Estimates, from a fitted model

ML-estimated elastic stiffness c_12 [GPa]:
Yb0.15Lu0.85: 26
TiLuErO5: 100
CoH2: 90
GdVBi6O13: 33
Be2H7Sm: 17
Ce0.9Nd0.1O1.85: 110
CLuNi2P2: 120
Ar0.9As0.1: 4.0
SeCl0.12F5.88: 4.0
Cr0.95Fe0.05: 80
Ti0.14V0.86: 120
K0.98Rb0.02BrO3: 14
Ba2Al2Se5: 21
In6RhSn2: 48
Fe0.7544Ru0.1886O: 130
Al0.6Sn0.2Co6.32W0.88: 170
RhCu2Mn: 140
AgNi3F7: 78
Ca15Ge26: 35
In0.5Co1.5: 130
SrCuC2O6: 53
cubic PtCoCr (Fm-3m): 150
Os0.7Ru0.3: 220
CoNbMo: 170
Gd0.25Y0.75: 26
Pd4Cu4Mo3Nb3Yb: 140
rhombohedral WBe2O4 (R-3): 130
La0.2Al20.3V1.8: 55
Fe2.85O3.84Te0.16: 130
Co0.74Fe0.18Mg0.08Al0.12Ga1.88O4: 160
Mn3Sb13Rh4: 53